Rh6PtGa in P-3m1 was studied in ML-r²SCAN, where its modulus of elasticity in shear equals 112 GPa. Ba2VO3(AsO4) in Cm was studied in ML-r²SCAN, where its modulus of elasticity in shear equals 19.4 GPa. NiAs (nickel monoarsenide) in P63/mmc was studied in ML-GGA-PBEsol, where its modulus of elasticity in shear equals 56 GPa. Within ML-r²SCAN, Hf3Re2Ga6 in Pmmn is found to have a modulus of elasticity in shear of 84 GPa. Within ML-r²SCAN+rVV10, CaPtTe2 in Cmcm is found to have a modulus of elasticity in shear of 14.8 GPa. Within ML-r²SCAN+rVV10, BaMnP2O7 in P4/mmm is found to have a modulus of elasticity in shear of 34.9 GPa. Y4Ti3O12 in P-1 was studied in ML-r²SCAN+U, where its modulus of elasticity in shear equals 76 GPa. Y4NbCuPoS4 in Pmm2 was studied in ML-r²SCAN+rVV10, where its modulus of elasticity in shear equals 48.7 GPa. Within ML-r²SCAN, Y2Si4CN6 in Cc is found to have a modulus of elasticity in shear of 104 GPa. Within ML-r²SCAN, Ti6V4CoMoRh4 in Pm is found to have a modulus of elasticity in shear of 83 GPa. Sr9As2Se6 in Cmcm was studied in ML-r²SCAN, where its modulus of elasticity in shear equals 22.6 GPa. Within ML-r²SCAN, EuIrMg4Ni2 in P4/mmm is found to have a modulus of elasticity in shear of 36.5 GPa. LaZn2SbN in Cmcm was studied in ML-r²SCAN, where its modulus of elasticity in shear equals 35.9 GPa. BaZn3S4 in P3121 was studied in ML-r²SCAN, where its modulus of elasticity in shear equals 30.5 GPa. Within ML-r²SCAN, Hf2Cr4Ge5 in P-1 is found to have a modulus of elasticity in shear of 71 GPa. Within ML-r²SCAN+rVV10, Te2Sb in P4/nmm is found to have a modulus of elasticity in shear of 13.2 GPa. FeNi8 in C2/m was studied in ML-r²SCAN, where its modulus of elasticity in shear equals 105 GPa. K3NaNb4O12 in P4mm was studied in ML-r²SCAN, where its modulus of elasticity in shear equals 74 GPa. Within ML-r²SCAN, LaAgW2O8 (silver lanthanum double tungstate) in C2/m is found to have a modulus of elasticity in shear of 36.6 GPa. NdGaAu2C3 in P21 was studied in ML-r²SCAN+rVV10, where its modulus of elasticity in shear equals 45.9 GPa. Within ML-r²SCAN, Ba3Al2Ge2 in Fd-3m is found to have a modulus of elasticity in shear of 24.0 GPa. Within ML-r²SCAN, NaNd2OsO6 in P21/c is found to have a modulus of elasticity in shear of 59 GPa. SrHf5Se8 in C2/m was studied in ML-r²SCAN, where its modulus of elasticity in shear equals 35.1 GPa. Pd6H2CsN3O7 in P21/m was studied in ML-r²SCAN+rVV10, where its modulus of elasticity in shear equals 17.8 GPa.